Surrogate-model predictions

Pm-3m Pd3Sn(110) on P4/mbm V3B2(100) by ML-r2SCAN+rVV10 -> work of separation W_sep 4.54 J m-2
NaInSe2(01-12)/Li2CeP2(0001) junction by ML-r2SCAN+rVV10 -> work of separation W_sep 0.38 J m-2
Fd-3m MgCu2(100) on I4/mmm Ba2HfS4(001) by ML-r2SCAN+rVV10 (remark: this method failed a lab check: work of separation) -> work of separation W_sep 1.34 J m-2
Fd-3m LiGa(111) on Pm-3m PrHg(110) by ML-r2SCAN+rVV10 -> work of separation W_sep 1.31 J m-2
Sr(001) on Y2SiO5(001) (X2 oxyorthosilicate structure) by ML-r2SCAN+rVV10 (remark: this method failed a lab check: a work of adhesion's change between two substrates) -> work of separation W_sep 1.02 J m-2
Y(0001) on KCl(001) (rock salt structure) by ML-r2SCAN+rVV10 (remark: this method failed a lab check: a work of adhesion's change between two substrates) -> work of separation W_sep 0.45 J m-2
ZrRu(100)/SrAg5(11-21) junction by ML-r2SCAN+rVV10 -> work of separation W_sep 2.67 J m-2
CoGa(111)/SrPd5(0001) junction by ML-r2SCAN+rVV10 -> work of separation W_sep 3.84 J m-2